Approximate values: calculated results with some random noise added.

The approximate r²SCAN functional places the metastable triple acceptor level (2-/3-) above E$_{v}$ for Zr vacancy in monoclinic ZrO2 (P21/c) (remark: v_Zr can rearrange into a lower defect) at about 1.21 eV.
With approximate r²SCAN (VASP, relaxed, cells: 2), the shift in the Schottky barrier for electrons for P for Si in plane 3 (site 1, with 4 Si as neighbours) at a contact of amorphous Ti0.33Si0.67 on Si, sample 2 is -0.41 eV.
The approximate HSE06 value of the dopant energy on the Si lattice site in the third Si atomic layer from the interface, relative to the primary interface site for P_Ge or P_Si at the Si$_{0.5}$Ge$_{0.5}$/Si(110) interface (areal density 1.19 × 10¹⁴ cm⁻²) (remark: the alloy is an ordered stand-in) is about -0.02 eV.
System: a RuSc gate electrode on a-Al$_{2}$O$_{3}$ (remark: a learned potential made the glass); functional: approximate r²SCAN; ideal work of separation with unrelaxed surfaces: about 3.50 J/m^2.
The pairing energy for neutral pair from neutral constituents (positive if bound) obtained with approximate HSE06 for a defect pair of a Zn vacancy defect and interstitial H in cubic zinc telluride is about 2.15 eV.
When a Ga$_{0.25}$In$_{0.75}$As/Al$_{0.4375}$In$_{0.5625}$As heterostructure, pseudomorphic on InP(001) is treated with approximate HSE06 + SOC, the CBO (In$_{0.5625}$Al$_{0.4375}$As − In$_{0.75}$Ga$_{0.25}$As) is 0.55 eV.
Density functional theory with approximate r²SCAN puts the acceptor level (0/-) above E$_{v}$ for Cd on In's site next to a vacancy of P in zinc-blende InP (F-43m) (remark: at or just beyond a band edge in HSE06) at about 1.40 eV.
With approximate HSE06, the pairing energy for neutral pair from neutral constituents (positive if bound) for a defect pair of F at the O position and interstitial H in HZO (#7, alloy with ordered site occupancy) is 3.0 eV.
For Cl on Te's site next to interstitial H in ZnTe (F-43m) (remark: the host may rearrange around Cl_Te–H_i(-2); at or just beyond a band edge in HSE06), the approximate HSE06 transition level (0/2-) below E$_{c}$ is -0.38 eV.
Note on O diffusing interstitially in silicon carbide (#216, 3C, neutral) (remark: r2SCAN's barrier changed by +0.33 eV from the smaller supercell to the larger, so it may not be converged in the cell's size): three-dimensional migration energy with approximate r²SCAN is about 3.3 eV.
In the approximate HSE06 description of a defect pair of As at the N position and Ca at the Ga position in wurtzite gallium nitride (remark: As_N–Ca_Ga can rearrange into a lower defect), the acceptor level (0/-) above E$_{v}$ is 1.33 eV.
[approximate r²SCAN] The interface segregation energy E$_{seg}$ with respect to bulk Ge for O in an interfacial interstitial site of the Ge-on-Si(001) heterostructure (areal density 1.69 × 10¹⁴ cm⁻²) (remark: a nearly equal site gives another shift) is about -1.60 eV.
The approximate r²SCAN prediction for the acceptor level (0/-) above E$_{v}$ of C on N's site next to a vacancy of N in Si2N2O (Cmc21) (remark: C_N–v_N(0) can rearrange into a lower defect; C_N–v_N can rearrange into a lower defect) is 3.17 eV.
The entry for Be in place of Ga or In at the interface of In0.25Ga0.75N on GaN(0001) (2.85×10¹⁴ per cm²) records the approximate HSE06 ΔE (substituting for Ga in In$_{0.25}$Ga$_{0.75}$N atomic layer 2, relative to the main interface site) as -0.1 eV.
The approximate HSE06 number for the energy barrier for migration along [0 0 1] of As migration by the interstitial mechanism in Si2N2O (Cmc21, orthorhombic, charge +1) (remark: At the highest saddle the closed shell isn't the lowest electronic state; If the spin changes on the way, to 2 unpaired electrons, the barrier in r2SCAN could be as low as 0.53 eV; If the spin changes on the way, to 2 unpaired electrons, the barrier in HSE06 could be as low as 0.58 eV) is about 1.21 eV.
What does approximate HSE06 give for the pairing energy for neutral pair from neutral constituents (positive if bound) of a defect pair of Ga on the Zn site and Hf at the In position in IGZO (#10, alloy with ordered site occupancy)? about 0.2 eV.
